Machine-learning estimates, not calculations

P-4m2 CdZnTe2(001) [zincblende (100)] on F-43m GaSb(110) | ML-estimated r2SCAN+rVV10 | work of separation 0.33 J/m²
cubic DyH2(110)/TiO2(110) [P42/mnm] | ML-estimated r2SCAN+rVV10 (remark: this method failed a lab check: work of separation) | work of separation 1.88 J/m²
Fm-3m HgF2(111) on Immm Sr2PdO3(001) | ML-estimated r2SCAN+rVV10 | work of separation 1.24 J/m²
bcc Ra(100)/orthorhombic SrCO3(101) | ML-estimated r2SCAN+rVV10 (remark: this method failed a lab check: work of separation) | work of separation 0.6 J/m²
Fm-3m Al(110) on P4/nmm SrHCl(001) | ML-estimated r2SCAN+rVV10 (remark: this method failed a lab check: work of separation) | work of separation 0.26 J/m²
orthorhombic Ca3AsN(100)/cubic RbCl(110) | ML-estimated r2SCAN+rVV10 | work of separation 0.57 J/m²
Rh(001)/rock salt-structured NbC(001) interface | ML-estimated r2SCAN+rVV10 (remark: this method has passed no lab check, and failed one on pairs that react) | work of separation 3.87 J/m²
cubic YZn(100)/rhombohedral Sb2TeSe2(0001) | ML-estimated r2SCAN+rVV10 (remark: this method failed a lab check: work of separation) | work of separation 2.48 J/m²
orthorhombic Zr2Se(010)/hexagonal ZnS(10-10) | ML-estimated r2SCAN+rVV10 (remark: this method failed a lab check: work of separation) | work of separation 1.78 J/m²
R-3m Pt3Te4(0001) on R-3m RbLuS2(0001) | ML-estimated r2SCAN+rVV10 (remark: this method failed a lab check: work of separation) | work of separation 0.34 J/m²
tetragonal Nb5Se4(110)/trigonal SnSe2(0001) | ML-estimated r2SCAN+rVV10 (remark: this method failed a lab check: work of separation) | work of separation 0.59 J/m²
monoclinic Ga4GeO8(20-1)/antifluorite K2S(111) | ML-estimated r2SCAN+rVV10 | work of separation 0.49 J/m²
Ca(001)/ZrO2(110) (polar orthorhombic hafnia type) interface | ML-estimated r2SCAN+rVV10 (remark: this method failed a lab check: a work of adhesion's change between two substrates) | work of separation 1.67 J/m²
tetragonal K2UO4(001)/trigonal Li2CeN2(0001) | ML-estimated r2SCAN+rVV10 | work of separation 0.72 J/m²
fcc Ag(110)/bcc W(100) | ML-estimated r2SCAN+rVV10 | work of separation 3.13 J/m²
P21/c Pd7Se2(001) on P6/mmm NbAu2(10-11) | ML-estimated r2SCAN+rVV10 | work of separation 2.78 J/m²